crystal, symmetry, case, functional, remark, result
Hf8C5, P-4m2, (112) surface, ML-r²SCAN, -, r2SCAN-calculated hydrogen adsorption energy ΔE_H -1.31 eV
interface of Pb₀.₅Ca₀.₅HfO₃ with Ca₀.₅Ba₀.₅ZrO₃ grown on NdScO₃(001), -, -, an ML model of a dielectric-dependent hybrid + spin-orbit coupling, this method failed a lab check, valence band discontinuity ΔE_v (positive if higher in Ca₀.₅Pb₀.₅HfO₃) 1.55 eV
AsCa₂Cu₄P₃, "P4̄m2, tetragonal", -, ML-r²SCAN, -, formation energy -0.60 eV per atom
non-crystalline Zr-Nb-O (cation ratio Zr:Nb = 64:36), -, -, ML-r²SCAN, a learned potential made the glass, static relative permittivity ε_r 23.8
R-3m RbHoO2(10-11) on Cmcm Al2TiO5(010), -, -, ML-r2SCAN+rVV10 with HSE06 band edges, 4f levels left out, valence band discontinuity ΔE_v (positive if higher in RbHoO₂) 1.17 eV
interface of β-Al₀.₂₅In₀.₅Ga₁.₂₅O₃ with β-AlGa₀.₇₅In₀.₂₅O₃ grown on β-Al₀.₅Ga₁.₅O₃(001), -, -, an ML model of a dielectric-dependent hybrid + spin-orbit coupling, this method failed a lab check, conduction band discontinuity ΔE_c (positive if higher in β-AlIn₀.₂₅Ga₀.₇₅O₃) 0.78 eV
Sn3N4, Fd-3m, Sn on N's site, ML-r2SCAN with HSE06 band edges, further charges may be stable, (0/+) donor level above the valence band 1.61 eV
Ir₃VW₂, "Pmmm, orthorhombic", -, ML-r²SCAN, -, Drude plasma energy ħΩ_p 6.46 eV